Values estimated by a neural network for possibly hypothetical materials (not first-principles results):

When La0.8Tm0.2O1.5 deposited on 4H-SiC is calculated with ML-r²SCAN with hybrid band edges (remark: a learned potential made the glass; this method failed a lab check; 4f levels left out), the electron barrier is 0.0 eV.
When Pr0.7Mg0.3O0.82N0.35 deposited on gallium nitride is calculated with ML-r²SCAN with hybrid band edges (remark: a learned potential made the glass; this method failed a lab check; 4f levels left out), the electron barrier is 0.5 eV.
We ran ML-r²SCAN with hybrid band edges on Mg0.6Ho0.4O1.03N0.11 deposited on 1L tungsten disulfide (remark: a learned potential made the glass; this method failed a lab check; 4f levels left out) and found that its electron barrier is 2.6 eV.
When Hf0.9Mg0.1O1.38N0.35 deposited on gallium nitride is calculated with ML-r²SCAN with hybrid band edges (remark: a learned potential made the glass; this method failed a lab check), the electron barrier is 1.3 eV.